Values estimated by a neural network for possibly hypothetical materials:

When copper monotelluride (001) on top of titanium carbide (100), fit 2 is calculated with ML-r2SCAN+rVV10 (remark: this method failed a lab check), the work of separation W_sep is 0.46 J m-2.

We ran ML-hybrid DFT (HSE06) on Mg₃AsN (space group R3̄c) and found that its high-frequency relative permittivity is 8.3.

When molybdenum(110) bonded to yttrium disilicate (110) is calculated with ML-r2SCAN+rVV10 with HSE06 band edges, the n-type Schottky barrier is 1.94 eV.

We ran ML-DFT (r2SCAN) on a dilute S dopant in W (space group Im3̄m) and found that its dissolution energy from the elemental solute is 2.77 eV.

When the neutral point defect Va_Bi in Bi₃O₂S₃ (space group C2/m) (in the bismuth-rich limit) is calculated with ML-DFT (r2SCAN), the ΔEf is 1.89 eV.

We ran ML-DFT (r2SCAN) on Li₂EuGeS₄ (space group I4̄2m) and found that its rigidity modulus is 26.7 GPa.

When Ti₅Ga₃Ge₂ (space group Cmcm) is calculated with ML-DFT (r2SCAN), the bulk modulus B0 is 128 GPa.

We ran ML-DD-r2SCANH with spin-orbit coupling on Sr₂Hf₇O₁₆ (space group R3̄) and found that its estimated energy gap is 7.01 eV.

When a dilute S dopant in As (space group R3̄m) is calculated with ML-r2SCAN+rVV10, the dissolution energy from the elemental solute is 0.12 eV.

We ran ML-r2SCAN+rVV10 on HfO₂-Y₂O₃ glass (molar ratio 81:19) (remark: a learned potential made the glass) and found that its E-modulus is 138 GPa.

When the YGaO₃/NaTa₀.₂₅Nb₀.₇₅O₃ heterojunction on KTa₀.₅Sb₀.₅O₃(001) is calculated with an ML model of a dielectric-dependent hybrid + SOC (remark: this method failed a lab check), the CBM of NaTa₀.₂₅Nb₀.₇₅O₃ relative to YGaO₃ is -2.20 eV.

We ran ML-HSE06, on the structure from r2SCAN on YTaO₄ (space group C2/c) and found that its ion-clamped dielectric constant from the HSE06 hybrid functional is 4.08.